A fitted model's guesses for possibly hypothetical materials:

| Formula | Symmetry | System | Functional | Remark | Result |
|---|---|---|---|---|---|
| non-crystalline B-Ni-Co (33 at.% Ni and 31 at.% Co, balance B) | - | - | ML-r²SCAN | a learned potential made the glass | formation energy per atom -0.07 eV atom⁻¹ |
| Ga16SnTeAs7P7 | No. 1 | - | ML-r²SCAN | without LO-TO splitting | maximum zone-center phonon frequency (no LO-TO splitting) 354 cm^-1 |
| KSrBO3 | No. 15 | - | ML-r2SCAN0 | without LO-TO splitting | maximum zone-center phonon frequency (no LO-TO splitting) 1325 cm^-1 |
| Nb2Ru4ZnTh | R-3m | - | ML-HSE | - | E_f -0.38 eV atom⁻¹ |
| SrTiO3/Ba0.5Pb0.5Sn0.25Ti0.75O3 heterojunction (substrate: KTa0.25Sb0.75O3(001)) | - | - | an ML model of a dielectric-dependent hybrid+SOC | this method failed a lab check | valence band offset (SrTiO3 relative to Ba0.5Pb0.5Sn0.25Ti0.75O3) -0.38 eV |
| Co4Rh5Pt | No. 20 | (310) face | ML-r²SCAN | - | E_vac − E_F 4.85 eV |
| Na2Nb4O11 | No. 167 | - | ML-HSE | - | estimated electronic band gap 4.27 eV |
| LaIr2 contact to H-terminated diamond (110) | - | - | ML-r²SCAN | - | interface energy 0.55 J/m^2 |